# A fitted model's guesses for materials that may not exist (not first-principles results)

Cs2Cd2W3O12 [P213] | ML-r²SCAN+U | modulus of rigidity: 17 GPa
Ti4CuGaBi2 [P1] | ML-r2SCAN | Drude plasma energy ħΩ_p: 1.7 eV
interface of Al0.3125Ga0.6875As0.9375P0.0625 with In0.25Al0.5Ga0.25P on GaAs(110) | ML-HSE06 with spin–orbit coupling (remark: this method failed a lab check) | CBO (In0.25Al0.5Ga0.25P relative to Al0.3125Ga0.6875As0.9375P0.0625): -0.1 eV
Ba2NiSmN3 [P21/c] | ML-r²SCAN+rVV10 | enthalpy of formation: -0.9 eV/atom